Estimated by a model fitted to DFT

With surrogate HSE06, we obtain for the P_Si-Se_C pair in 4H-SiC in P63mc a binding energy (positive if they attract) (P_Si(+1) + Se_C(0) + e⁻ → P_Si–Se_C(0)) of 1.01 eV.
With ML-predicted HSE06, we obtain for Te in place of one O atom paired with a F interstitial in monoclinic HfO2 in P21/c (remark: shallow levels aren't counted) a transition level for +1/-1 relative to the VBM of 2.58 eV.
With ML-predicted HSE06, we obtain for the first-neighbour pair formed by Mo on the Ga sublattice and Mo on the Ga sublattice in β-Ga2O3 (remark: shallow levels aren't counted) a depth of the +3/+2 level below the CBM of 2.47 eV.